Compound, Symmetry, System, Theory, Remark, Result
CsBSe6, P-1, -, ML-r2SCAN+rVV10, -, formation energy from the elements -0.40 eV per atom
Mg3TeSe2, Cmc21, -, ML-HSE06, -, electronic part of the relative permittivity (εel) 4.50
C21H14FIO2S, P-1, -, ML-r2SCAN+rVV10, -, bulk modulus B 11.4 GPa
RuMn2AgS4, Pmmm, -, ML-r2SCAN, -, formation energy from the elements -0.64 eV per atom
film of tetragonal BaSrTi2O6(100) [perovskite (110)] on orthorhombic BaPdS2(110), -, -, ML-r2SCAN+rVV10 with HSE06 band edges, -, valence band offset (BaSrTi2O6 relative to BaPdS2) -2.34 eV
amorphous aluminum tantalum oxide (Al0.7Ta0.3O1.8), -, -, ML-r2SCAN+rVV10, a learned potential made the glass, Young's modulus E 133 GPa
"ZnTe/Mg0.5Zn0.5Te heterojunction, (001) orientation, at the in-plane lattice constant of Zn0.375Cd0.625Se", -, -, ML-HSE06 with spin–orbit coupling, this method failed a lab check, valence band offset (ZnTe relative to Zn0.5Mg0.5Te) 0.32 eV
bilayer WSCl, -, -, ML-r2SCAN+rVV10, this method failed a lab check, work of separation W_sep 0.294 J/m²
"AlP0.3125As0.6875/Ga0.375Al0.625As heterojunction, (001) orientation, at the in-plane lattice constant of GaAs", -, -, ML-HSE06 with spin–orbit coupling, this method failed a lab check, valence band offset (AlAs0.6875P0.3125 relative to Al0.625Ga0.375As) -0.34 eV
TaTi2N, Cmmm, -, ML-r2SCAN, -, ρ(300 K) 18.7 μΩ·cm
Mg3Pu4O11, P-1, -, ML-r2SCAN, -, effective mass of holes 9.3 mₑ
GaNbY, P4/nmm, (102) surface, ML-r2SCAN, -, work function φ 3.70 eV
Mo2WNb2O14, Cm, "(010) surface, from the bulk band edges", ML-r2SCAN, -, ionization potential (IP) 8.08 eV
CuLuSrS3, Cmcm, "interstitial sulfur, under the most favorable growth conditions for the defect", ML-r2SCAN with HSE06 band edges, further charges may be stable, formation energy with the Fermi level at midgap 1.91 eV
Sr4In6SbPd4, R32, -, ML-r2SCAN, -, shear modulus μ 21.8 GPa
Mo, Im-3m, dilute Co solute, ML-r2SCAN, -, enthalpy of solution from the pure element 0.89 eV
RhPdLu, Pnma, "neutral vacant rhodium site, Rh-rich conditions", ML-r2SCAN, -, energy of formation 1.27 eV
InPt2Zr2Sb, P-4m2, gallium dopant on an antimony site, ML-r2SCAN with HSE06 band edges, further charges may be stable, (1-/0) charge transition level above the VBM 0.13 eV
"β-Al0.25In0.5Ga1.25O3/β-Ga1.25Al0.75O3 heterojunction, (001) orientation, at the in-plane lattice constant of β-In0.25Ga1.75O3", -, -, an ML model of a dielectric-dependent hybrid with spin–orbit coupling, this method failed a lab check, conduction band offset (β-Al0.75Ga1.25O3 relative to β-Al0.25In0.5Ga1.25O3) 0.68 eV
AlMg2AgS4, I-42m, "(001) surface, from the bulk band edges", ML-r2SCAN, -, ionization potential (IP) 7.34 eV
Co3Ga6Hf2Ba3Si4, I-42m, -, ML-r2SCAN, -, shear modulus μ 42.7 GPa
"film of delafossite PtCoO2(01-12) on cubic TbHg(100), lattice match 4", -, -, ML-r2SCAN+rVV10, this method failed a lab check, W_sep 4.01 J/m²
PtCuCaO4, C2/c, -, ML-r2SCAN, -, effective mass of holes 3.5 mₑ
Zr3B4, Immm, -, ML-r2SCAN, -, average linear thermal expansion coefficient at 300 K 5.6 ×10⁻⁶ K⁻¹